Machine-learning estimates, not calculations

| formula | symmetry | case | functional | result |
|---|---|---|---|---|
| 4H-SiC | - | substitutional aluminum on the silicon sublattice paired with bismuth in place of one carbon atom | ML-HSE06 | charge-neutral pair binding energy 3.32 eV |
| monoclinic ZrO2 | - | extra O atom between lattice sites paired with a single La atom replacing Zr at nearest-neighbour distance | ML-predicted HSE06 | complex binding energy with E_F at the conduction band's bottom 0.16 eV |
| Hf0.5Zr0.5O2 in hafnia's polar orthorhombic form, with Hf and Zr in alternate (001) planes | - | Ga on Zr's site next to La on Zr's site | ML-estimated HSE06 | binding energy at E_F = mid-gap 0.13 eV |
| baddeleyite-type HfO2 | - | extra N atom between lattice sites adjacent to N on the O sublattice | ML-estimated HSE06 | binding energy evaluated at mid-gap 0.93 eV |
| cubic InP | F-43m | Mg occupying one In site and the Zr_In substitutional defect on neighbouring sites | ML-HSE06 | binding energy (positive if they attract) (Fermi level at the valence band's top) 0.28 eV |
| wurtzite ZnO | - | Li interstitial with interstitial Cr as its nearest neighbour | ML-HSE06 | charge-conserving binding energy for Cr_i(0) + Li_i(+1) → Cr_i–Li_i(+1) 0.27 eV |
| cubic Y2O3 | - | N in place of one O atom next to a Cu_i interstitial | ML-estimated HSE06 | pair binding energy at total charge +1 0.94 eV |
| diamond cubic Si | Fd-3m | nearest-neighbor pair of interstitial Co and Au on the Si site | ML-estimated HSE06 | binding energy (positive if they attract) (Fermi level at the valence band's top) 0.46 eV |
| corundum (Al2O3) | - | nearest-neighbor pair of a Mo_Al substitution and F at an O site | ML-HSE06 | binding energy for E_F pinned at the conduction band's bottom 2.32 eV |
| β-Si3N4 | - | C at a site normally held by Si next to substitutional Ca on the Si site | surrogate HSE06 | fixed-charge binding energy (q = -4) -0.58 eV |
| anatase TiO2 | - | Nb on the Ti sublattice and a single P atom replacing O side by side | surrogate HSE06 | pair binding energy at total charge 0 0.12 eV |
| diamond | - | nearest-neighbour configuration of the C interstitial and a single Bi atom replacing C | ML-predicted HSE06 | fixed-charge binding energy (q = -2) 2.92 eV |
| zinc-blende GaAs | - | substitutional Na on the Ga site in the first coordination shell of one Li atom in place of a host Ga atom | ML-predicted HSE06 | binding energy (positive if they attract) (Li_Ga(-2) + Na_Ga(-2) → Li_Ga–Na_Ga(-4)) -1.18 eV |
| zinc-blende ZnS | F-43m | aluminum atom occupying a zinc site paired with a manganese interstitial | ML-predicted HSE06 | binding energy (attraction positive) for Al_Zn(+1) + Mn_i(-1) → Al_Zn–Mn_i(0) 0.72 eV |
| wurtzite AlN | P63mc | Li interstitial and the Li interstitial on neighbouring sites | ML-HSE06 | pair binding energy (Li_i(-1) + Li_i(+1) → Li_i–Li_i(0)) 1.48 eV |
| tungstenite (WS2) | P63/mmc | P on the S sublattice and Ga on the W sublattice side by side | estimated HSE06 | equilibrium binding energy at mid-gap -0.4 eV |